{"formula": "junction between Cd0.875Mg0.125Se0.25Te0.75 and In0.8125Al0.0625Ga0.125Sb (substrate: InSb(110))", "xc": "ML-HSE06+SOC", "remark": "this method failed a lab check", "ΔEv (Cd0.875Mg0.125Se0.25Te0.75 relative to In0.8125Al0.0625Ga0.125Sb) [eV]": -0.9}
{"formula": "Rb2PbO3", "sg": "Cmc21, #36", "case": "at 300 K", "xc": "ML-DFT-r2SCAN", "isotopically pure κph [W/mK]": 1.2}
{"formula": "FeCu2Hf", "sg": "P4mm, #99", "xc": "ML-DFT-r2SCAN", "shear modulus of elasticity [GPa]": 54}
{"formula": "CoPS", "sg": "Pmn21, #31", "case": "V(S) center", "xc": "ML-r2SCAN with HSE06 band edges", "remark": "further charges may be stable", "trap level Et − Ev (0/−) [eV]": 0.5}
{"formula": "FeHf2O2(PO4)2", "sg": "P43, #78", "xc": "ML-r2SCAN+U and HSE06", "static dielectric constant": 10}
{"formula": "amorphous calcium aluminum titanium oxide (Ca0.77Al0.14Ti0.09O1.16)", "xc": "ML-DFT-r2SCAN", "remark": "a learned potential made the glass", "static k value": 13}
{"formula": "ScPO4(100) with a CuZn(110) overlayer", "xc": "ML-r2SCAN+rVV10 with HSE06 band edges", "Schottky barrier height for electrons [eV]": 2.0}
{"formula": "W(100)–1L-SnSe interface", "xc": "ML-r2SCAN+rVV10", "unrelaxed interfacial cleavage energy [J m-2]": 4.5}
{"formula": "(100)-oriented MnIr4Ga3 surface", "sg": "I4/mmm, #139", "xc": "ML-DFT-r2SCAN", "γ_surf [J m-2]": 1.7}
{"formula": "KNaLi12Nb2O12", "sg": "P-3m1, #164", "xc": "ML-DFT-HSE06", "formation energy [eV/atom]": -2.2}
{"formula": "junction between In0.125Ga0.875As and In0.25Ga0.75As0.5P0.5 (substrate: GaAs0.375P0.625(001))", "xc": "ML-HSE06+SOC", "remark": "this method failed a lab check", "ΔEc (In0.25Ga0.75As0.5P0.5 relative to In0.125Ga0.875As) [eV]": 0.2}
{"formula": "ZnBe3Te4", "sg": "P-43m", "case": "Cr on Zn's site, in the growth that favours it most", "xc": "ML-r2SCAN with HSE06 band edges", "remark": "further charges may be stable", "formation energy ΔEf with the Fermi level at the center of the bandgap [eV]": 1.1}